# Machine-learning estimates for possibly hypothetical materials (not first-principles results)

When hexagonal Li3As (10-10) on a cubic GaN (110) substrate is calculated with ML-r²SCAN+rVV10 with HSE06 band edges, the valence band step from the substrate to the film is 1.73 eV.